ML-r2SCAN meta-GGA gives the Er5Si3–Si(100) interface, with interfacial Li a γ_int of 0.5 J m-2.